Calculated results with some random noise added

According to approximate hybrid DFT (HSE06), the complex formed by substitutional B and substitutional S in diamond (carbon) has an E_bind for Fermi level at the valence band maximum (energy released on pairing) of 3 eV.